ML estimates for materials that may not exist (not first-principles results).

* Ca2Ge2O7 (P-1): ML-HSE06 ε_inf 2.95
* BaTi2O5 (#62): ML-HSE06 ε_inf 4.07
* HfP2S7 (Fddd): ML-r²SCAN and r²SCAN+rVV10 ε_inf 5.28
* Ba2In2Se5 (#5): ML-HSE06 ε_inf 5.79
* Ba4Nb6O19 (#197): ML-r2SCAN ε_inf 4.75
* Cu2MgMnSi4O12 (#5): ML-HSE06 ε_inf 3.09
* Na2SnBr4 (#65): ML-HSEsol ε_inf 3.46
* C10H20N2NiS4 (#14): ML-r²SCAN and r²SCAN+rVV10 ε_inf 3.22
* BaZrGeO5 (C2/c): ML-HSE06 ε_inf 3.50
* La3AgO5 (#214): ML-r2SCAN high-frequency dielectric constant ε∞ (r2SCAN) 4.40
* Ba3Lu2In2O9 (#155): ML-r2SCAN ε_inf 4.10
* BaCa2ZnO4 (P4/m): ML-r²SCANh ε_inf 3.71
* BaSrPdO3 (#12): ML-r2SCAN ε_inf 5.43
* Sr2ZnCoO4 (#26): ML-HSE06 ε_inf 3.71
* Mn4Si2Te3S3 (F222): ML-r²SCAN and r²SCAN+rVV10 ε_inf 8.3
* Ag2FeSiS4 (Pmn21): ML-r2SCAN high-frequency dielectric constant ε∞ (r2SCAN) 6.53
* KBe4Zn3P5 (#33): ML-HSE06 ε_inf 8.3
* Gd2TiMnSe2O12 (#2): ML-HSE06, on the structure from r²SCAN+U ε_inf 3.93
* Na3Li9Ti4O14 (#15): ML-r2SCAN high-frequency dielectric constant ε∞ (r2SCAN) 3.54
* Ga2Si2O7 (#15): ML-HSE06 ε_inf 2.90
* UNiPO6 (P21/c): ML-HSE06 ε_inf 3.67
* Mg4NbVAs2N8 (#146): ML-r2SCAN high-frequency dielectric constant ε∞ (r2SCAN) 7.65
* LiAgNdTaO5 (P4/nmm): ML-HSE06 ε_inf 3.96
* LaBiZnO4 (#176): ML-r2SCAN ε_inf 4.37